Machine-learning estimates, not calculations

At the estimated r2SCAN+rVV10 level, Im-3m Ir3Ge7(100) on Fm-3m TbAs(100) shows an interfacial work of separation of 1.33 J m⁻².
According to estimated r2SCAN+rVV10, PtSb(10-10) [P63/mmc] deposited on Fe2B(101) [I4/mcm] has an interfacial work of separation of 2.08 J m⁻².
According to estimated r2SCAN+rVV10, TaO2(101) [P42/mnm] deposited on NbP(101) [I41md] has an interfacial work of separation of 1.91 J m⁻².
According to estimated r2SCAN+rVV10, P6/mmm HfB2(11-20) on I-4 ZnGa2S4(100) (remark: this method failed a lab check: work of separation) has an interfacial work of separation of 1.54 J m⁻².
According to estimated r2SCAN+rVV10, Pm-3m Pd3Sn(100) on P-3m1 HfTe2(0001) has an interfacial work of separation of 1.45 J m⁻².
According to estimated r2SCAN+rVV10, NiSb2(010) [Pnnm] deposited on ZrCoBi(110) [F-43m] (remark: this method failed a lab check: work of separation) has an interfacial work of separation of 1.56 J m⁻².
According to estimated r2SCAN+rVV10, Cu(110) [Fm-3m] deposited on Si3Ge(112) [P-4m2] [diamond structure (110)] (remark: this method failed a lab check: work of separation) has an interfacial work of separation of 2.77 J m⁻².
According to estimated r2SCAN+rVV10, NbAs(101) [I41md] deposited on TaB2(10-11) [P6/mmm] has an interfacial work of separation of 2.3 J m⁻².
According to estimated r2SCAN+rVV10, Pnma SrRuO3(010) on Fm-3m LiF(100) (remark: this method failed a lab check: work of separation) has an interfacial work of separation of 1.23 J m⁻².
At the estimated r2SCAN+rVV10 level, Pnma PtGe(011) on P63/mmc NiSb(0001) shows an interfacial work of separation of 2.76 J m⁻².
At the estimated r2SCAN+rVV10 level, GaP(110) [F-43m] deposited on MgAl2O4(110) [Fd-3m] shows an interfacial work of separation of 1.19 J m⁻².
According to estimated r2SCAN+rVV10, Ni3Sn4(001) [C2/m] deposited on Pd3Te2(010) [Cmcm] has an interfacial work of separation of 2.01 J m⁻².
According to estimated r2SCAN+rVV10, Pm-3m ZrRu(110) on Fm-3m KCl(100) (remark: this method failed a lab check: work of separation) has an interfacial work of separation of 0.5 J m⁻².
According to estimated r2SCAN+rVV10, Co2Al9(001) [P21/c] deposited on Dy(0001) [P63/mmc] has an interfacial work of separation of 2.96 J m⁻².
At the estimated r2SCAN+rVV10 level, Gd2BiO2(001) [I4/mmm] deposited on SrHg(100) [Pm-3m] shows an interfacial work of separation of 2.55 J m⁻².
According to estimated r2SCAN+rVV10, Pm-3m VIr3(100) on I4/mmm Tb2O2Te(102) (remark: this method failed a lab check: work of separation) has an interfacial work of separation of 2.17 J m⁻².
According to estimated r2SCAN+rVV10, I4/mmm WSi2(101) on I41md TaAs(103) has an interfacial work of separation of 2.09 J m⁻².
At the estimated r2SCAN+rVV10 level, NbAu2(11-20) [P6/mmm] deposited on Ba2MgWO6(110) [Fm-3m] (remark: this method failed a lab check: work of separation) shows an interfacial work of separation of 2.21 J m⁻².
At the estimated r2SCAN+rVV10 level, TiGe2(010) [Fddd] deposited on Sc5Ge3(0001) [P63/mcm] shows an interfacial work of separation of 2.49 J m⁻².
According to estimated r2SCAN+rVV10, CaAg(010) [Cmcm] deposited on TaSi2(10-10) [P6422] has an interfacial work of separation of 2.11 J m⁻².
At the estimated r2SCAN+rVV10 level, Pm-3m LaPd3(100) on Pm-3m CsPbCl3(100) (remark: this method failed a lab check: work of separation) shows an interfacial work of separation of 1.26 J m⁻².
According to estimated r2SCAN+rVV10, KSmS2(0001) [R-3m] deposited on Ga2O3(0001) [R-3c] has an interfacial work of separation of 0.62 J m⁻².
At the estimated r2SCAN+rVV10 level, LaCu2(10-11) [P6/mmm] deposited on SiO2(100) [I-42d] (remark: this method failed a lab check: work of separation) shows an interfacial work of separation of 2.43 J m⁻².
According to estimated r2SCAN+rVV10, V3Si(110) [Pm-3n] deposited on NdPt2(110) [Fd-3m] has an interfacial work of separation of 4.36 J m⁻².